Surrogate-model predictions

| Crystal | Symmetry | System | Theory | Remark | Result |
|---|---|---|---|---|---|
| rocksalt tantalum carbide | - | C-vacancy-assisted migration of C-site Pt | surrogate r²SCAN | - | migration barrier 3.92 eV |
| beta-silicon nitride | - | S(N)–In(Si) complex | ML-predicted HSE | - | Eb (isolated defects minus complex) for In(Si)^- + S(N)^- → (In(Si)–S(N))^2- -0.03 eV |
| wurtzite GaN | P63mc | Ge on Ga's site next to interstitial Co | surrogate HSE | - | Eb (isolated defects minus complex) for Ge(Ga)^+ + Co(i)^2+ → (Ge(Ga)–Co(i))^3+ -1.15 eV |
| rutile germanium dioxide | - | Se hopping between interstitial positions, charge state +2 | ML-predicted r²SCAN | - | migration barrier 0.93 eV |
| diamond cubic Si | Fd-3m | Cd on Si's site next to Se on Si's site | surrogate HSE | shallow levels aren't counted | charge-state transition level (0/+) referenced to the VBM 0.18 eV |
| fluorite-type calcium fluoride | - | Be hopping between interstitial positions, charge state 0 | ML-estimated r²SCAN | - | migration barrier 0.91 eV |
| bixbyite In2O3 | Ia-3 | Be on In's site next to Se on O's site | estimated HSE | shallow levels aren't counted | charge-state transition level (−/+) referenced to the VBM 1.98 eV |
| monoclinic zirconia | No. 14 | Sb(Zr)–Ga(Zr) complex | ML-estimated HSE | - | Eb (isolated defects minus complex) for Fermi level at the host's own trapped hole's level 0.04 eV |
| quartz (silica) | No. 154 | Y(Si)–Na(Si) complex | estimated HSE | - | Eb (isolated defects minus complex) for neutral defects 2.78 eV |
| beta-gallium oxide | - | Mn(i)–Zn(Ga) complex | ML-predicted HSE | - | Eb (isolated defects minus complex) for Zn(Ga)^- + Mn(i)^3+ → (Zn(Ga)–Mn(i))^2+ 1.83 eV |
| alpha-tin monoxide | No. 129 | Cr(i)–Cd(Sn) complex | ML-estimated HSE | - | Eb (isolated defects minus complex) for Cd(Sn)^0 + Cr(i)^+ → (Cd(Sn)–Cr(i))^+ 1.69 eV |
| HZO | No. 7 | Na(Zr)–B(Hf) complex, atomically ordered alloy | ML-estimated HSE | - | Eb (isolated defects minus complex) for B(Hf)^0 + Na(Zr)^0 → (B(Hf)–Na(Zr))^0 1.69 eV |